# Approximate values from a learned model

Within ML-r2SCAN with hybrid band edges, amorphous Tb0.6Zr0.4O1.7 on GaN (remark: a learned potential made the glass; this method failed a lab check; 4f levels left out) is found to have an electron barrier of 1.48 eV. Within ML-r2SCAN with hybrid band edges, Si covered by a-Ti₀.₆Ta₀.₄O₁.₈₉N₀.₂₁ (remark: a learned potential made the glass; this method failed a lab check) is found to have an electron barrier of 0.14 eV. amorphous Ga0.7Ta0.3O1.8 on Ge was studied in ML-r2SCAN with hybrid band edges (remark: a learned potential made the glass; this method failed a lab check), where its electron barrier equals 1.40 eV. GaN covered by a-Sc₀.₇Ti₀.₃O₁.₆₅ was studied in ML-r2SCAN with hybrid band edges (remark: a learned potential made the glass; this method failed a lab check), where its electron barrier equals 1.26 eV. Within ML-r2SCAN with hybrid band edges, amorphous Nb0.8Y0.2O2.3 on GaN (remark: a learned potential made the glass; this method failed a lab check) is found to have an electron barrier of 0.94 eV. In₂AsP covered by a-Ti₀.₇Ga₀.₃O₁.₈₅ was studied in ML-r2SCAN with hybrid band edges (remark: a learned potential made the glass; this method failed a lab check), where its electron barrier equals 1.80 eV. GaN covered by a-Al₀.₆Hf₀.₄N₁.₁₃ was studied in ML-r2SCAN with hybrid band edges (remark: a learned potential made the glass; this method failed a lab check), where its electron barrier equals 0.62 eV. Within ML-r2SCAN with hybrid band edges, GaN covered by a-Si₀.₇Lu₀.₃O₁.₈₅ (remark: a learned potential made the glass; this method failed a lab check) is found to have an electron barrier of 3.28 eV. GaN covered by a-HfO₂ was studied in ML-r2SCAN with hybrid band edges (remark: a learned potential made the glass; this method failed a lab check), where its electron barrier equals 1.88 eV. 4H-SiC covered by a-La₂Ca₂O₅ was studied in ML-r2SCAN with hybrid band edges (remark: a learned potential made the glass; this method failed a lab check), where its electron barrier equals -0.32 eV. amorphous Y0.7Al0.3O1.09N0.27 on GaSb was studied in ML-r2SCAN with hybrid band edges (remark: a learned potential made the glass; this method failed a lab check), where its electron barrier equals 1.92 eV. Within ML-r2SCAN with hybrid band edges, Ge covered by a-Nd₀.₅Zr₀.₅O₁.₅N₀.₁₇ (remark: a learned potential made the glass; this method failed a lab check; 4f levels left out) is found to have an electron barrier of 2.26 eV. Si covered by a-Hf₀.₉Al₀.₁O₁.₁₉N₀.₅₁ was studied in ML-r2SCAN with hybrid band edges (remark: a learned potential made the glass; this method failed a lab check), where its electron barrier equals 1.02 eV. Within ML-r2SCAN with hybrid band edges, amorphous Zr0.9Er0.1O1.67N0.19 on Ga2AsP (remark: a learned potential made the glass; this method failed a lab check; 4f levels left out) is found to have an electron barrier of 0.92 eV. Within ML-r2SCAN with hybrid band edges, amorphous Be0.6Hf0.4O1.4 on InAlAs2 (remark: a learned potential made the glass; this method failed a lab check) is found to have an electron barrier of 2.34 eV. MoS₂ monolayer covered by a-Y₀.₈Nb₀.₂O₁.₇ was studied in ML-r2SCAN with hybrid band edges (remark: a learned potential made the glass; this method failed a lab check), where its electron barrier equals 2.91 eV. Within ML-r2SCAN with hybrid band edges, GaN covered by a-AlO₀.₃₃Ta₀.₇₈ (remark: a learned potential made the glass; this method failed a lab check) is found to have an electron barrier of 0.90 eV. Within ML-r2SCAN with hybrid band edges, WS₂ monolayer covered by a-Hf₀.₇Zr₀.₃O₂ (remark: a learned potential made the glass; this method failed a lab check) is found to have an electron barrier of 1.74 eV. GaN covered by a-Zr₀.₆La₀.₄O₁.₈ was studied in ML-r2SCAN with hybrid band edges (remark: a learned potential made the glass; this method failed a lab check), where its electron barrier equals 1.61 eV. InP covered by a-ZnTiO₃ was studied in ML-r2SCAN with hybrid band edges (remark: a learned potential made the glass; this method failed a lab check), where its electron barrier equals 1.67 eV. 4H-SiC covered by a-Al₀.₆Y₀.₄O₁.₂₉N₀.₁₄ was studied in ML-r2SCAN with hybrid band edges (remark: a learned potential made the glass; this method failed a lab check), where its electron barrier equals 0.67 eV. 4H-SiC covered by a-Si₀.₆Be₀.₄O₁.₆ was studied in ML-r2SCAN with hybrid band edges (remark: a learned potential made the glass; this method failed a lab check), where its electron barrier equals 2.68 eV. Ge covered by a-Si₀.₇Ti₀.₃O₂ was studied in ML-r2SCAN with hybrid band edges (remark: a learned potential made the glass; this method failed a lab check), where its electron barrier equals 2.54 eV.